Cu4Tl2S3 (C2/m, no. 12), V_Tl center, at the defect's most favorable μ limit / ML-r2SCAN with HSE06 band edges (remark: further charges may be stable) / ΔH_f (E_F = E_VBM + E_g/2): 0.0 eV
AlAs (P63mc), interstitial H / an ML model of the study of a defect (r2SCAN, against HSE06's band edges) (remark: further charges may be stable) / defect formation energy at mid-gap under the most favorable growth conditions: 1.9 eV
In2CaP2 (P6_3/mmc, no. 194), N_P center, at the defect's most favorable μ limit / ML-r2SCAN with HSE06 band edges (remark: further charges may be stable) / ΔH_f (E_F = E_VBM + E_g/2): 1.3 eV
Lu2O3 (C2/m, no. 12), V_Lu center, at the defect's most favorable μ limit / ML-r2SCAN with HSE06 band edges (remark: further charges may be stable) / ΔH_f (E_F = E_VBM + E_g/2): 0.4 eV
Y3AlO6 (Cmc21), Pd on Al's site, in the growth that favours it most / ML-r2SCAN with HSE06 band edges (remark: further charges may be stable) / ΔH_f (E_F = E_VBM + E_g/2): 1.7 eV
Sn2Zr3S8 (C2/m, no. 12), S_i center, at the defect's most favorable μ limit / ML-r2SCAN with HSE06 band edges (remark: further charges may be stable) / ΔH_f (E_F = E_VBM + E_g/2): 1.0 eV
Mo12YGd7O48 (Cm, no. 8), K_Mo center, at the defect's most favorable μ limit / ML-r2SCAN with HSE06 band edges (remark: further charges may be stable) / ΔH_f (E_F = E_VBM + E_g/2): 6.1 eV
Ti4CaO9 (Pmmn, no. 59), H_i center / an ML model of the study of a defect (r2SCAN, against HSE06's band edges, with one trapped carrier's self-interaction removed) (remark: further charges may be stable) / defect formation energy at mid-gap under the most favorable growth conditions: -0.1 eV
HfBa4O6 (R-3c, no. 167), V_O center / an ML model of the study of a defect (r2SCAN, against HSE06's band edges) (remark: further charges may be stable) / defect formation energy at mid-gap under the most favorable growth conditions: -0.9 eV
ZnCaSi2O6 (C2/c, no. 15), N_O center, at the defect's most favorable μ limit / ML-r2SCAN with HSE06 band edges (remark: further charges may be stable) / ΔH_f (E_F = E_VBM + E_g/2): 1.5 eV
In3AsP2 (Cc, no. 9), S_P center, at the defect's most favorable μ limit / ML-r2SCAN+rVV10 with HSE06 band edges (remark: further charges may be stable) / ΔH_f (E_F = E_VBM + E_g/2): -0.1 eV
CoGaSc2O6 (P2_1/c, no. 14), F_i center / an ML model of the study of a defect (r2SCAN, against HSE06's band edges) (remark: further charges may be stable) / defect formation energy at mid-gap under the most favorable growth conditions: 3.9 eV